All values below are estimates from a machine-learned model of what the named method would give, not calculations or measurements. Some random noise has been added.

If you need the attachment energy (one extra neutral interstitial joining a neutral cluster, positive if bound) for one Ni atom in an interstitial position attached to the S3V complex in diamond-cubic Ge (Fd-3m), ML-estimated HSE06 hybrid DFT gives 2.1 eV.
For an interstitial Na atom at the plane of contact between a-Nb<sub>2</sub>O<sub>5</sub> and Si(001) (remark: an idealized interface; a learned potential made the glass), the ML-estimated r2SCAN meta-GGA interface segregation energy (referenced to the dopant inside the semiconductor, negative if the best interface site attracts it) is -3.09 eV.
ML-estimated HSE06 hybrid DFT puts the binding energy (positive if bound) for neutral defects for Se on O's site next to interstitial N in cubic Y2O3 (Ia-3) at 0.5 eV.
[ML-estimated r2SCAN meta-GGA] The best-site segregation energy (interface minus semiconductor interior) for Ni<sub>3</sub>Ge on Si(111) with one Be atom in place of a host Si atom at the interface (remark: an idealized interface) is about -1.94 eV.
